Provenance: each value below was estimated by a machine-learned model emulating the named method, and none was calculated or measured. Some random noise has been added.

The binding energy (positive if they attract) (between neutral defects) that surrogate DFT-HSE06 assigns to the cobalt–zinc complex (Coᵢ–Znᵢ) in 2H-molybdenum disulphide is 0.9 eV.
The binding energy Eb (positive = bound) for neutral defects for the N–Y complex (N_S–Y_Mo) in 2H-MoS2, according to surrogate DFT-HSE06, is 0.60 eV.
Turning to an Ag$_{Si}$-Cl$_{C}$ pair in zinc-blende CSi, the surrogate DFT-HSE06 binding energy E$_b$ (neutral defects, positive if bound) amounts to 4.2 eV.
Note on a pair of adjacent defects in MoTe2 monolayer comprising Li at a site normally held by Te and substitutional Bi on the Mo site: pair stabilization energy (energy saved by combining two neutral defects into a neutral complex) with surrogate DFT-HSE06 is 1.5 eV.
When the complex formed by an As-for-Te substitution and a Te vacancy in zinc blende ZnTe is treated with surrogate DFT-HSE06, the complex binding energy for neutral pair from neutral constituents (> 0 is attractive) is 1.8 eV.
For the P–Bi complex (P_O–Bi_Cu) in cuprite Cu2O, the surrogate DFT-HSE06 E_bind for neutral defects (energy cost of separating the pair) is 1.19 eV.
Modelling the Ti adatom immediately neighbouring the Sb-on-Mo substitution in MoTe2 monolayer with surrogate DFT-HSE06, one finds that the binding energy (neutral pair relative to its separate neutral parts, positive if bound) is 2.51 eV.
The binding energy of the complex (energy released on pairing) for neutral pair from neutral constituents obtained with surrogate DFT-HSE06 for the complex formed by an O vacancy defect and Pd at an interstitial site in tetragonal germanium(IV) oxide is 4.6 eV.
At the surrogate DFT-HSE06 level, the association energy (> 0 is attractive) for neutral defects for the P–N complex (P_Sb–Nᵢ) in zinc blende gallium(III) antimonide (F4̄3m) is 1.03 eV.
Here the binding energy Eb (neutral defects, energy cost of separating the pair) for a defect pair of an interstitial manganese atom and germanium substituting for hafnium in monoclinic ordered Hf0.5Zr0.5O2 (Pc, compositionally ordered alloy) is given by surrogate DFT-HSE06 as about 2.2 eV.
If surrogate DFT-HSE06 is used for C at the Ga position neighboring a Sb vacancy defect in zinc-blende GaSb, the resulting binding energy (positive if they attract) (between neutral defects) is 1.0 eV.
Surrogate DFT-HSE06 puts the complex binding energy (energy cost of separating the pair) for neutral pair from neutral constituents for the complex formed by a nickel-for-boron substitution and a scandium interstitial defect in h-BN at 4.7 eV.
With exchange and correlation described by surrogate DFT-HSE06, the pair binding energy for neutral defects (positive = bound) for a Bi dopant on a Zn site adjacent to Hf in an interstitial position in ZnO is 1.1 eV.
Modelling the complex formed by a Re substitutional on Cd and interstitial vanadium in zinc-blende CdTe with surrogate DFT-HSE06, one finds that the binding energy (positive if they attract) (between neutral defects) is about 2.6 eV.
